Estimates, from a fitted model

# ML-estimated E_g [electron-volts]; ML-estimated compression modulus [GPa]; ML-estimated Debye θ [K]; ML-estimated enthalpy of formation ΔH_f [eV atom⁻¹]; ML-estimated mean atomic volume [Å³]
RbEu2TaO6 (P21/c) is 3.54 115 346 -3.24 14.79
Cs3Al3Cd4Te9S is 2.26 19.8 140 -0.83 35.8
Cs3Sb0.96Bi1.04Br9 (P-3m1) is 2.40 13.7 126 -1.32 38.6
HgPbBrO is 2.44 33.6 126 -0.86 24.1
Ba3Tb2(PSe4)4 is 2.18 29.7 186 -1.17 28.1
AuSb2Se4Cl is 1.33 25.9 155 -0.26 26.7
LiCd2SnSe4 is 1.77 38.0 195 -0.73 27.2
AlSbSe3 is 1.64 25.3 181 -0.62 26.7
Ag8Hg3Ge3S13 is 1.67 52 194 -0.27 22.5
Ba2Sb2Te4O15 is 3.64 52 269 -1.77 15.74
Tb3Ag4Te6PS3 is 1.13 46.1 182 -0.91 26.0
Li2CdGeSe4 (Pc) is 2.19 40.0 227 -0.87 24.3
Zn0.3Hg0.7Se is 0.47 55 171 -0.40 26.6
In3WO6Br3 is 3.15 52 232 -1.73 18.41
H8FeC2O2ClN4 is 3.18 23.4 340 -0.53 10.31
Hf0.01Ga0.99P is 2.24 86 433 -0.52 20.4
Cd0.1Ca0.9O is 5.71 116 584 -3.09 13.82
Ti2N2O is 1.50 197 628 -2.05 11.14
Ag6AsO5Cl is 1.79 68 187 -0.61 15.79
Cs2SnI5.7Cl0.3 is 1.29 10.3 99.4 -1.10 43.9
Ag2In2SiS6 is 2.41 39.9 222 -0.63 22.4
Zn0.04Cr2Fe0.96S4 is 1.05 87 376 -0.74 17.88
AlAgGeSe4 is 2.22 38.1 215 -0.57 24.6
RbPb2Cl5 is 4.35 18.6 147 -1.50 28.5
Ba2Tm2Cu2SnSe8 is 1.63 46.8 220 -1.49 25.8
LiBiS0.2Se1.8 (Fm-3m) is 0.45 39.5 200 -0.73 23.8
CdSn0.85Ti0.15O3 is 3.41 175 427 -1.84 12.21
Sr0.02Cs1.98Pt is 1.93 18.1 105 -0.18 38.0
NaY2LuGeH2O7 is 4.49 96 396 -2.72 12.37
SmCu3V4O12 is 0.34 217 594 -2.22 9.89
RbPbI2Br is 2.11 14.3 111 -1.14 40.8
TlIn2GaTe2S3 is 1.85 29.3 174 -0.61 28.7